Estimated by a model fitted to DFT

crystal & functional & remark & result \\
\hline
zirconium silicon sulfide (001) [P4/nmm]/antimony trisulfide (100) [Pnma] & ML-r2SCAN+rVV10 & this method failed a lab check: work of separation & separation work 0.3 J m-2 \\
dinickel boride (110) [I4/mcm]/chromium (111) [Im3̄m] & ML-r2SCAN+rVV10 & - & separation work 5.59 J m-2 \\
silica (101̄1) [P3₂21]/lithium cobalt oxide (0001) [R3̄m] & ML-r2SCAN+rVV10 & - & separation work 1.17 J m-2 \\
V₂B₃ (010) [Cmcm]/LiTl (100) [Pm3̄m] & ML-r2SCAN+rVV10 & - & separation work 2.34 J m-2 \\
alumina (011̄2) [R3̄c]/silica (100) [I4̄2d] & ML-r2SCAN+rVV10 & - & separation work 2.12 J m-2 \\
Ba₃SnO (100) [Pm3̄m]/AlInN₂ (010) [Pmc2₁] [wurtzite (10-10)] & ML-r2SCAN+rVV10 & this method failed a lab check: work of separation & separation work 2.02 J m-2 \\
Pnma IrSi(010) on P63/mmc Mo2GaC(0001) & ML-r2SCAN+rVV10 & - & separation work 4.99 J m-2 \\
Fm-3m Au(100) on P63/mmc ScTe(10-11) & ML-r2SCAN+rVV10 & - & separation work 2.58 J m-2 \\
thorium monotelluride (110) [Pm3̄m]/molybdenum phosphide (0001) [P6̄m2] & ML-r2SCAN+rVV10 & - & separation work 3.14 J m-2 \\
vanadium (110) in contact with rutile-structured tin dioxide (101) & ML-r2SCAN+rVV10 & this method failed a lab check: a work of adhesion's change between two substrates & ideal work of separation (W_sep) 5.3 J m-2 \\
cobalt (100) [Fm3̄m]/zirconium diboride (101̄1) [P6/mmm] & ML-r2SCAN+rVV10 & - & separation work 3.82 J m-2 \\
cadmium sulfide (0001)B [P6₃mc]/Bi₂Te₂Se (0001) [R3̄m] & ML-r2SCAN+rVV10 & - & separation work 0.35 J m-2 \\
iron platinum (001) [P4/mmm]/sodium (110) [Im3̄m] & ML-r2SCAN+rVV10 & - & separation work 1.75 J m-2 \\
KNdTe₂ (101̄1) [R3̄m]/zirconia (100) [P4₂/nmc] & ML-r2SCAN+rVV10 & - & separation work 0.71 J m-2 \\
aluminum diboride (101̄1) [P6/mmm]/cobalt (101̄1) [P6₃/mmc] & ML-r2SCAN+rVV10 & - & separation work 3.91 J m-2 \\
AgMg (110) in contact with rock salt-structured hafnium nitride (001) & ML-r2SCAN+rVV10 & this method has passed no lab check, and failed one on pairs that react & ideal work of separation (W_sep) 1.76 J m-2 \\